# Approximate values from a learned model for materials that may not exist

* MnCrSe4 in Pm: ML-DFT-r2SCAN estimated energy band gap 0.0 eV
* MoO3 in Pnma, (010) surface plane: ML-DFT-r2SCAN E_vac − E_VBM 8.7 eV
* monolayer WSe2 on CoSi2(111): ML-r2SCAN+rVV10 with HSE06 band edges (remark: this method failed a lab check) electron Schottky barrier 1.5 eV
* HfAuIn in Pmm2: ML-DFT-r2SCAN estimated energy band gap 0.0 eV
* Ti2ZnPtS2O2 in P1: ML-r2SCAN+rVV10 ω_p 1.1 eV
* a-GeSbS (atomic ratio Ge:Sb:S = 23:11:66): ML-r2SCAN+D3 (remark: a learned potential made the glass) estimated bandgap energy with band tails omitted 2.3 eV
* Ca6RuO8 in Fm-3m: ML-DFT-r2SCAN formation energy per atom -2.8 eV/atom
* LaTa7O19 in P-6c2: ML-DFT-r2SCAN static k value 41
* NiW–a-SiO2 interface: ML-DFT-r2SCAN (remark: a learned potential made the glass) work of separation with slabs frozen at the interface geometry 1.0 J m-2
* Cd3Cr9S16 in P42/nnm: ML-DFT-r2SCAN estimated energy band gap 0.2 eV
* FeOsSO6 in P42nm: ML-r2SCAN+U (remark: without LO-TO splitting) highest Γ-point phonon frequency 905 cm⁻¹
* RhZrTe2 in P21/c, (11-3) surface plane: ML-DFT-r2SCAN ΔE_OOH* (r2SCAN) 3.3 eV